1. IrAl2CrN4 (Pmn21): ML-r2SCAN+rVV10 energy of formation -0.84 eV per atom
2. Ge–Si0.28125Ge0.65625Sn0.0625 heterointerface, (110) orientation, at the in-plane lattice constant of Ge: ML-HSE06 + SOC (remark: this method failed a lab check) hole barrier from the first layer into the second 0.13 eV
3. CrMg2N4Nb (Pmn21, orthorhombic), Ti_Nb: ML-HSE06 hybrid DFT (remark: further charges may be stable) transition level above valence band (0/-1) 0.43 eV
4. Tl solute in Pd at 550 K: ML-r2SCAN meta-GGA free energy of segregation to grain boundaries -0.28 eV
5. P63/mmc WSe2(0001) on F-43m SiGe(110), fit 2: ML-r2SCAN+rVV10 with HSE06 band edges valence offset (film less substrate) -0.23 eV
6. CoSe5 (P2/m, monoclinic): ML-r2SCAN meta-GGA plasma frequency 2.91 eV
7. La (111) bonded to C54-structured TiSi2 (001): ML-r2SCAN+rVV10 (remark: this method failed a lab check) work of separation 2.69 J/m²
8. Gd2Ni2O5 (C2/c, monoclinic), neutral Va_O, O-rich: ML-r2SCAN+U defect formation energy 4.32 eV
9. BiCl14Fr (P1, triclinic): ML-r2SCAN+rVV10 shear modulus 3.67 GPa
10. ZrSi2 (001) [Cmcm] on a SiO2 (100) [I-42d] substrate: ML-r2SCAN+rVV10 with HSE06 band edges (remark: this method failed a lab check) electron barrier 2.96 eV
11. Ge2HgMgP10Sr9 (010) surface (Cm, monoclinic): ML-r2SCAN+rVV10 surface energy 0.92 J/m²
12. Sr3Ti9CrNi2Ir7 (Cm): ML-r2SCAN meta-GGA predicted band gap 0.00 eV
13. crystalline HfTaN2/amorphous Al2O3 gate stack: ML-r2SCAN meta-GGA (remark: a learned potential made the glass; this method failed a lab check) effective work function 4.61 eV
14. amorphous As0.52Ge0.25Se0.23: ML-r2SCAN with HSE06's shift (remark: a learned potential made the glass; this method failed a lab check) predicted Tauc gap 0.84 eV
15. CsHoCdTe$_{3}$ (Cmcm), cobalt-on-holmium substitution: ML-HSE06 hybrid DFT (remark: further charges may be stable; 4f levels left out) transition level above valence band (0/-1) 0.16 eV
16. AgAs3LaO7Ru (001) surface (P4/nmm, tetragonal): ML-r2SCAN meta-GGA work function 4.67 eV